Estimated by a model fitted to DFT

- tetragonal MnF2 (100)/orthorhombic P (010): ML-estimated r²SCAN+rVV10 work of separation (WoS) 0.3 J m⁻²
- cubic ZrRh3 (100)/3C-Ag (111): ML-estimated r²SCAN+rVV10 work of separation (WoS) 2.9 J m⁻²
- R3m NiS(11-20) on I4/m Ti5Se4(110): ML-estimated r²SCAN+rVV10 work of separation (WoS) 1.1 J m⁻²
- Fm-3m Ni(110) on R-3m Pt3Te4(0001): ML-estimated r²SCAN+rVV10 work of separation (WoS) 2.4 J m⁻²